Rough figures, taken from calculations and perturbed at random.

In this work, the segregation energy (from the interior of Si0.75Ge0.25) for interfacial Na_i in Si₀.₇₅Ge₀.₂₅/Si(110) (1.19×10¹⁴ cm⁻²) (remark: the alloy is an ordered stand-in) at the approximate r2SCAN level is -0.02 eV.
For a pair made of substitutional F on the O site and substitutional F on the O site in cubic scandium(III) oxide (Ia-3), approximate HSE06 gives the binding energy (positive if they attract) (between neutral defects) as 0.63 eV.
With exchange and correlation described by approximate r2SCAN+rVV10 with HSE06 band edges, the conduction offset (film less substrate) for a LiB₃O₅(100) [Pna2₁]/ZnAl₂S₄(110) [Fd-3m] stack is about 0.44 eV.
The approximate HSE06 result for the binding energy (positive if they attract) (between neutral defects) of a pair made of substitutional Ge on the Al site and a vacant Al site in alpha-aluminium oxide (remark: Ge_Al–v_Al can rearrange into a lower defect; v_Al can rearrange into a lower defect) is 5.83 eV.
For the free energy of segregation to grain boundaries of ruthenium in hexagonal close-packed cobalt at 450 K, approximate r2SCAN yields -0.2 eV.
Approximate r2SCAN predicts the unrelaxed work of separation for the crystalline Nb₃TaC₄–a-ZrO₂ interface (remark: a learned potential made the glass) to be about 1.90 J/m².
Approximate HSE06 predicts the transition level below conduction band (-3/-4) for Mg on Si's site next to a vacancy of Si in 4H-SiC (P63mc) (remark: Mg_Si–v_Si(-3) can rearrange into a lower defect; Mg_Si–v_Si(-4) may not be converged; Mg_Si–v_Si can rearrange into a lower defect) to be -0.06 eV.
Evaluating the work of separation for Sc(0001) on YF3(010) (β-YF3 structure) (remark: this method failed a lab check: a work of adhesion's change between two substrates) with approximate r2SCAN+rVV10 gives 0.65 J/m².
Here the transition level below conduction band (+1/0) for Mg on B's site next to S on N's site in BN (F-43m) is given by approximate HSE06 as 5.6 eV.
For interstitial N (Nᵢ) diffusion in bulk 2H-tungsten diselenide (-1 charge state), the migration barrier (within the (0 0 1) plane) at the approximate r2SCAN level of theory is 2.14 eV.
The approximate r2SCAN transition level above valence band (+3/+1) for a pair made of substitutional S on the O site and a H interstitial in monoclinic hafnium dioxide (remark: a level of S_O–H_i may be missing) is 0.60 eV.
Question: For interstitial B (Bᵢ) diffusion in cadmium telluride (+1 charge state), what is the migration barrier (in all three dimensions) in approximate r2SCAN? Answer: about 0.74 eV.
The segregation energy (from the interior of Si0.75Ge0.25) that approximate r2SCAN assigns to B in place of Ge or Si at the interface of Si on Si0.75Ge0.25(001) (0.83×10¹⁴ per cm²) (remark: the alloy is an ordered stand-in) is -0.01 eV.
Property: binding energy (positive if they attract) (Fermi level at the conduction band's bottom); system: a pair made of substitutional N on the O site and substitutional W on the In site in bixbyite indium sesquioxide; approximate HSE06 value: 2.10 eV.
